## LiHgRhF6 (space group P-31c)
ML-r2SCAN + spin-orbit coupling results
r2SCAN+SOC band gap: 1.77 eV

## Mg3Al3N5 (space group R3m)
ML-r2SCAN + spin-orbit coupling results
r2SCAN+SOC band gap: 2.14 eV

## hexagonal Sr6Ta3ClO13 (space group P63/m)
ML-r2SCAN + spin-orbit coupling results
r2SCAN+SOC band gap: 4.88 eV

## trigonal RbNaCd2P2 (space group P-3m1)
ML-r2SCAN + spin-orbit coupling results
r2SCAN+SOC band gap: 0.60 eV

## LaTa3W2MoS12 (space group P3)
ML-r2SCAN + spin-orbit coupling results
r2SCAN+SOC band gap: 0.92 eV

## triclinic P14H12Br2N8O4Pd (space group P-1)
ML-r2SCAN + spin-orbit coupling results
r2SCAN+SOC band gap: 2.19 eV

## InSb2O4Cl (space group P4/mmm)
ML-r2SCAN + spin-orbit coupling results
r2SCAN+SOC band gap: 1.49 eV

## hexagonal CsNa3BeBi2 (space group P63/mmc)
ML-r2SCAN + spin-orbit coupling results
r2SCAN+SOC band gap: 0.42 eV

## monoclinic zinc zirconate (space group Pc)
ML-r2SCAN + spin-orbit coupling results
r2SCAN+SOC band gap: 3.86 eV

## orthorhombic Ca3TaAs3O (space group Pnma)
ML-r2SCAN + spin-orbit coupling results
r2SCAN+SOC band gap: 1.47 eV

## monoclinic K3Al6As4P3 (space group P21/m)
ML-r2SCAN + spin-orbit coupling results
r2SCAN+SOC band gap: 1.63 eV

## monoclinic C6H16BaBF4Ag4 (space group C2/c)
ML-r2SCAN + spin-orbit coupling results
r2SCAN+SOC band gap: 1.71 eV

## trigonal Zn5TeSe4 (space group P3m1)
ML-r2SCAN + spin-orbit coupling results
r2SCAN+SOC band gap: 0.69 eV

## rhombohedral Tl2SrCdCl6 (space group R-3)
ML-r2SCAN + spin-orbit coupling results
r2SCAN+SOC band gap: 4.29 eV

## rhombohedral B3RhSe6 (space group R-3)
ML-r2SCAN + spin-orbit coupling results
r2SCAN+SOC band gap: 0.74 eV

## FrLiMgSe2 (space group I-4m2)
ML-r2SCAN + spin-orbit coupling results
r2SCAN+SOC band gap: 3.10 eV